Rough figures, taken from calculations and perturbed at random.

In the approximate DFT (r2SCAN) description of antimony substituted for arsenic at the interface of Al0.5Ga0.5As grown on GaAs(001) (sheet concentration of 1.56×10¹⁴ atoms/cm²), the dopant energy on the As sublattice deep inside Al0.5Ga0.5As, relative to the primary interface site is 0.18 eV.
The predicted relative energy of the interface interstitial (main interface site as zero) for interstitial H at the Si/Si0.75Ge0.25(001) interface (sheet concentration of 1.66×10¹⁴ atoms/cm²) (remark: the alloy is an ordered stand-in), using approximate DFT (r2SCAN), is -0.01 eV.
At the approximate DFT (r2SCAN) level, the site energy when replacing indium in the second atomic layer of In0.25Ga0.75N, with the main interface site taken as zero for Cd substituting for Ga or In at the In0.25Ga0.75N/GaN(0001) interface (sheet concentration of 2.85×10¹⁴ atoms/cm²) (remark: a nearly equal site gives another shift) is 0.02 eV.
Estimated dopant energy on the N sublattice deep inside AlN, relative to the primary interface site for selenium substituted for nitrogen at the interface of AlN grown on GaN(0001) (sheet concentration of 2.85×10¹⁴ atoms/cm²) (approximate DFT (r2SCAN)): 0.90 eV.
Next is the Ge/Si(110) heterostructure with an interfacial Ge or Si atom replaced by Tl (sheet concentration of 1.59×10¹⁴ atoms/cm²), where approximate DFT (r2SCAN) puts the relative energy (Si site in the 2nd Si atomic layer vs. main interface site) at 0.26 eV.
The approximate hybrid DFT (HSE06) functional places the site energy when replacing gallium in the second atomic layer of GaAs, with the main interface site taken as zero for Sn substituting for Ga or In at the In0.5Ga0.5P/GaAs(001) interface (sheet concentration of 1.56×10¹⁴ atoms/cm²) at about 0.0 eV.
Going by approximate hybrid DFT (HSE06), the dopant energy on the Ga sublattice deep inside In0.25Ga0.75N, relative to the primary interface site for Al substituting for Ga or In at the In0.25Ga0.75N/GaN(0001) interface (sheet concentration of 2.85×10¹⁴ atoms/cm²) should be 0.00 eV.
We consider Mg_Ge at the GaAs/Ge(001) heterointerface (sheet concentration of 1.55×10¹⁴ atoms/cm²), for which the approximate DFT (r2SCAN) energy on the substitutional site in the first atomic layer of Ge relative to the main interface site is -0.02 eV.
Checked the approximate DFT (r2SCAN) total energy with the impurity replacing As in the fourth atomic layer of GaAs minus that with it at the main interface site for selenium substituted for arsenic at the interface of In0.25Ga0.75As grown on GaAs(001) (sheet concentration of 1.56×10¹⁴ atoms/cm²) and got about 0.06 eV.
When P in place of Ge or Si at the interface of Si0.5Ge0.5 on Si(111) (1.95×10¹⁴ per cm²) (remark: the alloy is an ordered stand-in) is treated with approximate DFT (r2SCAN), the dopant energy on the Si sublattice deep inside Si0.5Ge0.5, relative to the primary interface site is 0.17 eV.
The site energy when replacing phosphorus in the second atomic layer of InP, with the main interface site taken as zero obtained with approximate DFT (r2SCAN) for N substituting for As or P at the In0.5Ga0.5As/InP(001) interface (sheet concentration of 1.43×10¹⁴ atoms/cm²) is -0.01 eV.
The entry for Be substituting for Al or Ga at the Al0.5Ga0.5As/GaAs(001) interface (sheet concentration of 1.56×10¹⁴ atoms/cm²) records the approximate DFT (r2SCAN) energy change on moving the impurity from the main interface site to the gallium site in the eighth atomic layer of GaAs as 0.01 eV.
Result for Si substituting for Al or Ga at the AlN/GaN(0001) interface (sheet concentration of 2.85×10¹⁴ atoms/cm²), approximate hybrid DFT (HSE06) level, dopant energy on the Al sublattice deep inside AlN, relative to the primary interface site: about 0.43 eV.
In approximate DFT (r2SCAN), the energy for As-site substitution in the seventh In0.5Ga0.5As atomic plane with respect to the main interfacial site associated with C in place of As at the interface of In0.5Al0.5As on In0.5Ga0.5As(001) (1.44×10¹⁴ per cm²) is about 0.23 eV.
